Rough figures, taken from calculations and perturbed at random

ZnO (P63mc), Ag migration by the interstitial mechanism, wurtzite, charge +1
functional: approximate r²SCAN
(0 0 1) in-plane migration barrier: 0.46 eV

zircon-type HfO4Si, titanium hopping between interstitial positions, q=+2, unpaired electrons: 2
functional: approximate HSE
E_mig along [0 0 1]: 0.17 eV